Machine-learning estimates, not calculations

Crystal, Method, Remark, Result
film of Al(111) on SrSe(100), surrogate r2SCAN+rVV10, this method failed a lab check: work of separation, interface separation energy 0.56 J m-2
film of NbB2(10-11) on Ti2AlN(0001), surrogate r2SCAN+rVV10, -, interface separation energy 4.69 J m-2
Pt3Sn(111)/Al2O3(100) (β-gallia structure) interface, surrogate r2SCAN+rVV10, this method failed a lab check: a work of adhesion's change between two substrates, work of interfacial separation per unit area 0.6 J m-2
Cmcm CaPtO3(010) on Pmc21 AlGaN2(010) [wurtzite (10-10)], surrogate r2SCAN+rVV10, -, interface separation energy 1.21 J m-2
film of Ti3AlN(100) on tetragonal GeO2(100), surrogate r2SCAN+rVV10, this method failed a lab check: work of separation, interface separation energy 4.16 J m-2
film of CaI2(0001) on BeS(111)B, surrogate r2SCAN+rVV10, -, interface separation energy 0.19 J m-2
Fd-3m LaMg2(110) on C2/m BaBiO3(111), surrogate r2SCAN+rVV10, this method failed a lab check: work of separation, interface separation energy 3.82 J m-2
Ga(010)/B-terminated MgB2(10−14) (aluminium diboride type) interface, surrogate r2SCAN+rVV10, "this method has passed no lab check, and failed one on pairs that react", work of interfacial separation per unit area 1.76 J m-2